Estimates, from a fitted model

For each compound: ML-estimated elastic modulus [gigapascals]; ML-estimated bulk modulus [GPa]; ML-estimated melting point [K]
TaVMo: 185 230 2400
CdNi2Sb2Ti: 121 100 1200
Zr0.8Ti0.2V2Ga4: 221 130 1600
Er2Se21Si6Y2Yb2: 53 44 1400
La0.08Ce0.92O2: 212 200 2700
SrZr0.03Hf0.97O3: 233 160 3000
P6/mmm Ti0.47N0.53B2: 459 220 2300
BaCa3Si2: 54 37 1500
LaAl0.2Ni4.8: 162 140 1600
Sb3Sc2: 95 68 1400
Nb0.8Ti0.2C0.93: 492 290 3500
Fm-3m Gd3NbO7: 184 130 2300
Im-3m Fe0.9Cu0.1: 177 140 1600
I2Nb2B3N: 112 70 1700
Pnma Rh3C: 226 260 1600
NiSc2Si2: 197 120 1900
ZnCoP4O12: 99 66 1100
Imm2 Cs2Al0.06Ge0.94Se3: 16.7 14 880
LaNi2I7: 21.6 16 860
Ti0.98In0.02Al: 171 110 1800
P63/mcm Mn5Ge4: 166 100 1200
Tb0.04Ho0.96: 65 42 1600
NbRhTi: 204 200 1900
S3Sb2Si9Sn3Te12: 35.4 28 840